ML estimates for known or invented materials.

| compound | space group | case | functional | remark | result |
|---|---|---|---|---|---|
| Li2TaNbO6 | R3, No. 146 | tin substitutional on niobium | an ML model of the study of a defect (r2SCAN, against HSE06's band edges, with one trapped carrier's self-interaction removed) | further charges may be stable | E_f(defect) at E_F = (E_V + E_C)/2 for the most favorable chemical potentials 0.00 eV |
| Mg2HgSe3 | Cc, No. 9 | interstitial selenium, under the most favorable growth conditions for the defect | ML-r2SCAN+rVV10 with HSE06 band edges | further charges may be stable | midgap formation energy 1.57 eV |
| C6H7N3O | C2/c, No. 15 | chromium substitutional on carbon, under the most favorable growth conditions for the defect | ML-r2SCAN with HSE06 band edges | further charges may be stable | midgap formation energy 3.58 eV |
| lithium hexatitanate (Li2Ti6O13) | C2/m, No. 12 | chlorine substitutional on oxygen, under the most favorable growth conditions for the defect | ML-r2SCAN with HSE06 band edges | further charges may be stable | midgap formation energy 0.18 eV |
| ScAuSn | F-43m | interstitial H, in the growth that favours it most | ML-r2SCAN with HSE06 band edges | further charges may be stable | midgap formation energy 1.70 eV |
| Al4SnSe7 | Pc, No. 7 | interstitial hydrogen atom, under the most favorable growth conditions for the defect | ML-r2SCAN+rVV10 with HSE06 band edges | further charges may be stable | midgap formation energy 1.45 eV |
| Lu2Ti4O11 | C2/c, No. 15 | interstitial lutetium, under the most favorable growth conditions for the defect | ML-r2SCAN with HSE06 band edges | further charges may be stable | midgap formation energy -1.23 eV |
| Cs4Ag2SbP | Amm2, No. 38 | antimony vacancy, under the most favorable growth conditions for the defect | ML-r2SCAN+rVV10 with HSE06 band edges | further charges may be stable | midgap formation energy 1.27 eV |
| Cd2(SO4)(OH)2 | C2/c, No. 15 | nitrogen substitutional on oxygen, under the most favorable growth conditions for the defect | ML-r2SCAN with HSE06 band edges | further charges may be stable | midgap formation energy 3.56 eV |
| zinc antimonite (ZnSb2O4) | P42/mbc, No. 135 | interstitial hydrogen atom, under the most favorable growth conditions for the defect | ML-r2SCAN with HSE06 band edges | further charges may be stable | midgap formation energy 0.65 eV |
| Ta3N5 | Cmcm | interstitial N | an ML model of the study of a defect (r2SCAN, against HSE06's band edges) | further charges may be stable | E_f(defect) at E_F = (E_V + E_C)/2 for the most favorable chemical potentials 3.10 eV |
| orthorhombic lithium aluminum hexafluoride | - | interstitial hydrogen atom, under the most favorable growth conditions for the defect | ML-r2SCAN with HSE06 band edges | further charges may be stable | midgap formation energy 1.72 eV |
| Bi6HfO8(PO4)2 | C2, No. 5 | tin substitutional on bismuth, under the most favorable growth conditions for the defect | ML-r2SCAN with HSE06 band edges | further charges may be stable | midgap formation energy 1.55 eV |
| Hf3ZrSe8 | R-3m, No. 166 | arsenic substitutional on selenium, under the most favorable growth conditions for the defect | ML-r2SCAN+rVV10 with HSE06 band edges | further charges may be stable | midgap formation energy 1.15 eV |
| RbLiTe | Pnma, No. 62 | chlorine substitutional on tellurium, under the most favorable growth conditions for the defect | ML-r2SCAN+rVV10 with HSE06 band edges | further charges may be stable | midgap formation energy 0.21 eV |
| BaZnSnS4 | Fdd2, No. 43 | potassium substitutional on barium, under the most favorable growth conditions for the defect | ML-r2SCAN+rVV10 with HSE06 band edges | further charges may be stable | midgap formation energy 0.15 eV |
| Ag2CdGeSe4 | I-42m | interstitial H, in the growth that favours it most | ML-r2SCAN+rVV10 with HSE06 band edges | further charges may be stable | midgap formation energy 1.23 eV |
| indium monophosphide (InP) | F-43m, No. 216 | tungsten substitutional on indium | an ML model of the study of a defect (r2SCAN+rVV10, against HSE06's band edges, with one trapped carrier's self-interaction removed) | further charges may be stable | E_f(defect) at E_F = (E_V + E_C)/2 for the most favorable chemical potentials 2.77 eV |
| BiGaIr2S6 | P21/m, No. 11 | germanium substitutional on gallium, under the most favorable growth conditions for the defect | ML-r2SCAN with HSE06 band edges | further charges may be stable | midgap formation energy 0.59 eV |
| Ba2SrGa3O9 | Cmm2 | interstitial H, in the growth that favours it most | ML-r2SCAN with HSE06 band edges | further charges may be stable | midgap formation energy 0.34 eV |
| ZnH2P2O7 | C2/c, No. 15 | aluminum substitutional on zinc, under the most favorable growth conditions for the defect | ML-r2SCAN with HSE06 band edges | further charges may be stable | midgap formation energy 0.65 eV |
| Bi3O2S3 | I4/mmm | interstitial H | an ML model of the study of a defect (r2SCAN+rVV10, against HSE06's band edges) | further charges may be stable | E_f(defect) at E_F = (E_V + E_C)/2 for the most favorable chemical potentials 0.82 eV |
| CdZn2BeS4 | Pmc21, No. 26 | interstitial hydrogen atom | an ML model of the study of a defect (r2SCAN+rVV10, against HSE06's band edges) | further charges may be stable | E_f(defect) at E_F = (E_V + E_C)/2 for the most favorable chemical potentials 2.02 eV |
| Cd2BeTe3 | Cmc21, No. 36 | praseodymium substitutional on cadmium, under the most favorable growth conditions for the defect | ML-r2SCAN+rVV10 with HSE06 band edges | further charges may be stable | midgap formation energy 1.66 eV |